Machine-learning estimates, not calculations

[surrogate r2SCAN+rVV10] cubic FeNi3(110)/cubic SnTe(110) interface (remark: this method failed a lab check: work of separation): ideal work of separation = 2.26 J/m²
[surrogate r2SCAN+rVV10] hexagonal Ta4AlC3(0001)/cubic Pd3Sn(111) interface: ideal work of separation = 4.21 J/m²
[surrogate r2SCAN+rVV10] P6/mmm YSi2(10-11) on P63/mmc Nb2AlC(0001): ideal work of separation = 3.84 J/m²
[surrogate r2SCAN+rVV10] cubic TiC(100)/cubic TiRu(111) interface: ideal work of separation = 3.49 J/m²
[surrogate r2SCAN+rVV10] P6/mmm TiB2(0001) on P42/nmc ZrO2(001) (remark: this method failed a lab check: work of separation): ideal work of separation = 3.5 J/m²
[surrogate r2SCAN+rVV10] body-centered cubic W(110)/tetragonal CuGaSe2(101) interface (remark: this method failed a lab check: work of separation): ideal work of separation = 2.35 J/m²
[surrogate r2SCAN+rVV10] hexagonal La(0001)/orthorhombic CaAg(001) interface: ideal work of separation = 1.51 J/m²
[surrogate r2SCAN+rVV10] tetragonal AlGaAs2(001) [zincblende (100)]/t-HfO2(001) interface: ideal work of separation = 0.49 J/m²
[surrogate r2SCAN+rVV10] P63/mmc Ta4AlC3(0001) on 4H SiC(0001)B (remark: this method failed a lab check: work of separation): ideal work of separation = 5.47 J/m²
[surrogate r2SCAN+rVV10] full-Heusler Co2FeAl(111)/MAX-phase Ti2GaN(0001) interface: ideal work of separation = 5.02 J/m²
[surrogate r2SCAN+rVV10] P63/mmc Os(10-11) on Fddd TiGe2(001): ideal work of separation = 5.15 J/m²
[surrogate r2SCAN+rVV10] Pm-3m ScPt(110) on Pnnm CuSe2(001): ideal work of separation = 2.55 J/m²